# A fitted model's guesses for possibly hypothetical materials (not calculations)

crystal  symmetry  case  functional  remark  result
Mg2SnGeP4  Pc  Sn on Ge's site  ML-hybrid DFT (HSE06)  further charges may be stable  (0/+1) CTL above the VBM 0.01 eV
Na3Ca2AsO6  Fddd, no. 70  -  ML-DFT (r2SCAN)  -  CBM effective mass 0.46 m_0
ScGa2Ge2  I4/mmm, no. 139  neutral vacancy on the Sc sublattice (VSc), Sc-rich  ML-DFT (r2SCAN)  -  defect formation energy 1.91 eV
Y3CoRuAu4Si6 (100)  I-4m2, no. 119  -  ML-DFT (r2SCAN)  -  surface formation energy 1.23 J/m2
LaLu2GaO6  Pnma, no. 62  -  ML-DFT (r2SCAN)  -  r2SCAN electronic dielectric constant 4.26
C28H22CuN4O6  P-1, no. 2  neutral vacancy on the O sublattice (VO), O-rich  ML-DFT (r2SCAN)  -  defect formation energy 2.90 eV
VNiRh6  I4/mmm  -  ML-DFT (PBEsol)  -  ρ(300 K) 15.0 uOhm cm
GaScS3  Pnma  at 300 K  ML-DFT (r2SCAN)  -  isotopically pure lattice thermal conductivity 7.5 W m-1 K-1
Ba2MgSn2S2O5  I4/mmm  -  ML-hybrid DFT (HSE06)  -  optical dielectric constant 4.48
Mo3S4/6H-SiC (000-1) interface  -  -  ML-r2SCAN with HSE06 band edges  this method failed a lab check  electron Schottky barrier 1.39 eV
K3Tm2NdSe6  C2/m, no. 12  H in an interstitial position (H_i), in the growth that favours it most  ML-r2SCAN+rVV10 with HSE06 band edges  further charges may be stable  midgap formation energy 1.91 eV
monolayer PtS2 on Zn(0001)  -  -  ML-r2SCAN+rVV10 with HSE06 band edges  this method failed a lab check  electron Schottky barrier 0.66 eV
LiAl2(OH)6Cl layered double hydroxide  -  -  ML-hybrid DFT (HSE06)  -  estimated VBM–CBM gap 6.76 eV
K2BeSiS4 (100)  C2/c, no. 15  -  ML-BEEF-vdW, on RPBE's structures  -  ΔE_OH* (BEEF-vdW) 0.93 eV
Ga(SH)S  Pna21, no. 33  vacancy on the Ga sublattice (VGa)  ML-r2SCAN+rVV10 with HSE06 band edges  further charges may be stable  (-1/0) CTL above the VBM 1.45 eV
ordered Hg0.25Cd0.75Te (100)  I-42m, no. 121  from the bulk band edges  ML-r2SCAN+rVV10  -  IP 5.38 eV